Estimates, from a fitted model

Columns: ML-estimated coefficient of thermal conductivity [W m⁻¹ K⁻¹]; ML-estimated bulk modulus [GPa]; ML-estimated volume per atom V₀ [Å^3]
Ta3NdSe6 1.8 88 22
Sr2.61Gd1.39Bi3 1.2 40.1 35
Fe2O 11 129 11.0
Sr(HO)2 8 31.8 12.0
IrSP 22 206 15.0
MgPd0.75Ge0.25N2Yb0.02O0.03 10 132 12.1
CuInTe1.95Se0.05 3.6 42.6 29
Mg3Al2Ge3O12 4.3 161 9.9
Ga2GeO4 3.3 64 13.7
Sc0.34Yb1.66Ge2O7 3.5 150 12.5
Tm6RhSb2 3.7 70 26
SiMoO4 10 168 10.4
SrSnS2 1.4 43.6 26
BaGa2Ag10Se4S5 0.24 50.0 22
BPSe4 3.8 16.3 25
hexagonal Er2SiAs2 (P63/mmc, hexagonal) 6.7 85 22
Ce3S5 1.5 78 24
BeAl1.95Cr0.05O4 24 238 8.3
Gd2.9Pb0.1Fe5O12 4.1 156 12.1
Pb0.92Ba0.08Se2 0.67 47.3 28
Ca0.97Ge0.03Te 3.7 41.3 32
PtS3 20 42.3 19.2
Cs3(Mn12H12)Br (R-3m) 2.2 40.7 14.2
ZnSnP1.82As0.18 4.5 70 23